Surrogate-model predictions

- β-Ga2O3, one Cu atom in an interstitial position as a nearest neighbour of Si occupying one O site: estimated HSE06 pair binding energy at total charge +3 0.16 eV
- crystalline InGaZnO4, with Ga and Zn ordered in rows, magnesium substituting for gallium paired with phosphorus replacing a zinc atom: surrogate HSE06 (remark: shallow levels aren't counted) depth of the +2/0 level below the CBM 0.37 eV